Machine-learning estimates for real and hypothetical materials:

Task: estimate the ML model of a dielectric-dependent hybrid+SOC result for the NaSbO$_3$/BiGaO$_3$ heterojunction on a (001) SrHf$_{0.25}$Ti$_{0.75}$O$_3$ substrate (remark: this method failed a lab check).
Answer: electron barrier from the first layer into the second 1.76 eV

Task: estimate the ML model of a dielectric-dependent hybrid+SOC result for the KNbO$_3$/KTa$_{0.75}$Nb$_{0.25}$O$_3$ heterojunction on a (001) La$_{0.5}$Bi$_{0.5}$Al$_{0.25}$Sc$_{0.75}$O$_3$ substrate (remark: this method failed a lab check).
Answer: electron barrier from the first layer into the second 0.41 eV

Task: estimate the ML model of a dielectric-dependent hybrid+SOC result for the K$_{0.5}$Na$_{0.5}$Ta$_{0.5}$Nb$_{0.5}$O$_3$/BiYO$_3$ heterojunction on a (001) SrSnO$_3$ substrate (remark: this method failed a lab check).
Answer: electron barrier from the first layer into the second 1.28 eV

Q: What does an ML model of a dielectric-dependent hybrid+SOC give for the LaAlO$_3$/AgNbO$_3$ heterojunction on a (001) CaZr$_{0.5}$Ge$_{0.5}$O$_3$ substrate (remark: this method failed a lab check)?
A: The electron barrier from the first layer into the second is -2.50 eV.

Task: estimate the ML model of a dielectric-dependent hybrid+SOC result for the β-Al$_{0.25}$In$_{0.25}$Ga$_{1.5}$O$_3$/β-(Al$_{0.625}$Ga$_{0.375}$)$_2$O$_3$ heterojunction on a (010) β-Al$_{1.5}$In$_{0.5}$O$_3$ substrate (remark: this method failed a lab check).
Answer: electron barrier from the first layer into the second 1.32 eV

Task: estimate the ML model of a dielectric-dependent hybrid+SOC result for the Y$_{0.5}$Bi$_{0.5}$Sc$_{0.5}$In$_{0.5}$O$_3$/NaSbO$_3$ heterojunction on a (001) KTaO$_3$ substrate (remark: this method failed a lab check).
Answer: electron barrier from the first layer into the second -2.88 eV

Q: What does an ML model of a dielectric-dependent hybrid+SOC give for the KNbO$_3$/BiInO$_3$ heterojunction on a (001) LaScO$_3$ substrate (remark: this method failed a lab check)?
A: The electron barrier from the first layer into the second is 1.23 eV.

Task: estimate the ML model of a dielectric-dependent hybrid+SOC result for the β-(In$_{0.25}$Ga$_{0.75}$)$_2$O$_3$/β-Al$_{0.5}$In$_{0.25}$Ga$_{1.25}$O$_3$ heterojunction on a (001) β-Al$_{0.5}$Ga$_{1.5}$O$_3$ substrate (remark: this method failed a lab check).
Answer: electron barrier from the first layer into the second 0.57 eV

Q: What does an ML model of a dielectric-dependent hybrid+SOC give for β-In0.25Ga1.75O3/β-Al1.25Ga0.75O3 on β-Al1.5In0.5O3(−201) (remark: this method failed a lab check)?
A: The electron barrier from the first layer into the second is 1.05 eV.

Task: estimate the ML model of a dielectric-dependent hybrid+SOC result for the SrGeO$_3$/KTaO$_3$ heterojunction on a (001) KTa$_{0.5}$Nb$_{0.5}$O$_3$ substrate (remark: this method failed a lab check).
Answer: electron barrier from the first layer into the second 1.31 eV

Task: estimate the ML model of a dielectric-dependent hybrid+SOC result for K0.5Na0.5TaO3/SrZr0.25Sn0.75O3 on Ba0.5Sr0.5TiO3(001) (remark: this method failed a lab check).
Answer: electron barrier from the first layer into the second 1.32 eV

Q: What does an ML model of a dielectric-dependent hybrid+SOC give for the PbTiO$_3$/LaAl$_{0.5}$In$_{0.5}$O$_3$ heterojunction on a (001) CaHfO$_3$ substrate (remark: this method failed a lab check)?
A: The electron barrier from the first layer into the second is 2.76 eV.

Q: What does an ML model of a dielectric-dependent hybrid+SOC give for Sr0.5Ca0.5Zr0.75Hf0.25O3/CaHfO3 on CaTiO3(001) (remark: this method failed a lab check)?
A: The electron barrier from the first layer into the second is 0.74 eV.

Task: estimate the ML model of a dielectric-dependent hybrid+SOC result for the CaHfO$_3$/PbSnO$_3$ heterojunction on a (001) SrSnO$_3$ substrate (remark: this method failed a lab check).
Answer: electron barrier from the first layer into the second -2.65 eV

Q: What does an ML model of a dielectric-dependent hybrid+SOC give for the β-(In$_{0.125}$Ga$_{0.875}$)$_2$O$_3$/β-(Al$_{0.375}$Ga$_{0.625}$)$_2$O$_3$ heterojunction on a (001) β-AlGaO$_3$ substrate (remark: this method failed a lab check)?
A: The electron barrier from the first layer into the second is 0.93 eV.

Q: What does an ML model of a dielectric-dependent hybrid+SOC give for CaHfO3/Sr0.5Ca0.5SnO3 on BaTiO3(001) (remark: this method failed a lab check)?
A: The electron barrier from the first layer into the second is -2.37 eV.

Task: estimate the ML model of a dielectric-dependent hybrid+SOC result for the Sr$_{0.5}$Ca$_{0.5}$TiO$_3$/LaAl$_{0.5}$Sc$_{0.5}$O$_3$ heterojunction on a (001) NdGaO$_3$ substrate (remark: this method failed a lab check).
Answer: electron barrier from the first layer into the second 2.57 eV

Q: What does an ML model of a dielectric-dependent hybrid+SOC give for the SrZr$_{0.75}$Sn$_{0.25}$O$_3$/LaScO$_3$ heterojunction on a (001) Ba$_{0.5}$Pb$_{0.5}$Hf$_{0.25}$Sn$_{0.75}$O$_3$ substrate (remark: this method failed a lab check)?
A: The electron barrier from the first layer into the second is 0.38 eV.

Task: estimate the ML model of a dielectric-dependent hybrid+SOC result for La0.5Y0.5ScO3/PbHf0.5Ti0.5O3 on PrScO3(001) (remark: this method failed a lab check).
Answer: electron barrier from the first layer into the second -2.10 eV

Task: estimate the ML model of a dielectric-dependent hybrid+SOC result for Sr0.5Pb0.5ZrO3/Ba0.5Ca0.5HfO3 on K0.5Na0.5TaO3(001) (remark: this method failed a lab check).
Answer: electron barrier from the first layer into the second 0.57 eV

Q: What does an ML model of a dielectric-dependent hybrid+SOC give for the CaSnO$_3$/K$_{0.5}$Na$_{0.5}$TaO$_3$ heterojunction on a (001) PrScO$_3$ substrate (remark: this method failed a lab check)?
A: The electron barrier from the first layer into the second is -0.24 eV.

Task: estimate the ML model of a dielectric-dependent hybrid+SOC result for the BaTiO$_3$/NaTa$_{0.25}$Sb$_{0.75}$O$_3$ heterojunction on a (001) BaTiO$_3$ substrate (remark: this method failed a lab check).
Answer: electron barrier from the first layer into the second -0.29 eV

Task: estimate the ML model of a dielectric-dependent hybrid+SOC result for SrTiO3/KTa0.5Sb0.5O3 on KSbO3(001) (remark: this method failed a lab check).
Answer: electron barrier from the first layer into the second 0.91 eV

Task: estimate the ML model of a dielectric-dependent hybrid+SOC result for the La$_{0.5}$Y$_{0.5}$Al$_{0.5}$In$_{0.5}$O$_3$/KNbO$_3$ heterojunction on a (001) Ca$_{0.5}$Pb$_{0.5}$Zr$_{0.5}$Ge$_{0.5}$O$_3$ substrate (remark: this method failed a lab check).
Answer: electron barrier from the first layer into the second -3.20 eV

Task: estimate the ML model of a dielectric-dependent hybrid+SOC result for PbSnO3/YInO3 on LaLuO3(001) (remark: this method failed a lab check).
Answer: electron barrier from the first layer into the second 1.19 eV

Q: What does an ML model of a dielectric-dependent hybrid+SOC give for the KTaO$_3$/La$_{0.5}$Y$_{0.5}$Sc$_{0.5}$In$_{0.5}$O$_3$ heterojunction on a (001) GdScO$_3$ substrate (remark: this method failed a lab check)?
A: The electron barrier from the first layer into the second is 2.80 eV.

Task: estimate the ML model of a dielectric-dependent hybrid+SOC result for the SrTiO$_3$/NaNbO$_3$ heterojunction on a (001) LSAT substrate (remark: this method failed a lab check).
Answer: electron barrier from the first layer into the second -0.38 eV

Task: estimate the ML model of a dielectric-dependent hybrid+SOC result for the β-AlGaO$_3$/β-Al$_{0.75}$In$_{0.5}$Ga$_{0.75}$O$_3$ heterojunction on a (001) β-Ga$_2$O$_3$ substrate (remark: this method failed a lab check).
Answer: electron barrier from the first layer into the second -0.84 eV

Q: What does an ML model of a dielectric-dependent hybrid+SOC give for the β-Ga$_2$O$_3$/β-Al$_{1.25}$In$_{0.5}$Ga$_{0.25}$O$_3$ heterojunction on a (010) β-Al$_{1.5}$Ga$_{0.5}$O$_3$ substrate (remark: this method failed a lab check)?
A: The electron barrier from the first layer into the second is 0.31 eV.

Task: estimate the ML model of a dielectric-dependent hybrid+SOC result for β-In0.25Ga1.75O3/β-Al0.5In0.5GaO3 on β-InGaO3(−201) (remark: this method failed a lab check).
Answer: electron barrier from the first layer into the second 0.27 eV

Task: estimate the ML model of a dielectric-dependent hybrid+SOC result for the junction between BaxSr1−xHfO3 (x = 0.5) and BiAlxY1−xO3 (x = 0.5) on a (001) BiAl0.5Y0.5O3 substrate (remark: this method failed a lab check).
Answer: electron barrier from the first layer into the second -1.36 eV

Q: What does an ML model of a dielectric-dependent hybrid+SOC give for the YInO$_3$/KNb$_{0.75}$Sb$_{0.25}$O$_3$ heterojunction on a (001) KTaO$_3$ substrate (remark: this method failed a lab check)?
A: The electron barrier from the first layer into the second is -1.89 eV.